Calculated results with some random noise added

At the approximate HSE06 level, the F_O-S_O pair in monoclinic HfO2 [P21/c] (remark: a level of F_O–S_O may be missing) shows a binding energy with the Fermi level at mid-gap of -0.05 eV.